Estimates, from a fitted model

Columns: ML-estimated energy gap [eV]; ML-estimated formation enthalpy [eV/atom]; ML-estimated CTE [×10⁻⁶ K⁻¹]; ML-estimated volume modulus [GPa]; ML-estimated fusion temperature [K]
Y0.8Ho0.2TaO4 = 4.9, -3.6, 9.2, 170, 2187
Bi₂I₃K₃O₁₂ (C2/c) = 3.3, -1.1, 28.8, 31.4, 922
Te₀.₈Se₀.₂ClI = 1.6, -0.33, 30.2, 13.0, 478
CuIn₂Te₄ = 0.9, -0.35, 9.2, 30.5, 989
As₅Ba₂O₁₅Rb = 4.7, -2.0, 11.1, 56, 1238
ErNO₄ (I4₁/amd) = 4.9, -1.8, 13.7, 94, 1215
Ga2GeFeTe6 = 0.69, -0.31, 11.2, 32.9, 929
ordered RbTe₀.₅Se₁.₅ (Pnma) = 1.8, -0.79, 32.7, 13.1, 755